Approximate values from a learned model.

When a titanium trialuminide (101)/MgO2H2(0001) stack is calculated with ML-r2SCAN+rVV10 with HSE06 band edges (remark: this method failed a lab check), the n-type SBH is 2.82 eV.